Estimates from a network trained on simulations for possibly hypothetical materials (not first-principles results):

1. cubic Fe3WO6 (Ia-3): ML-r2SCAN+U formation energy -1.7 eV per atom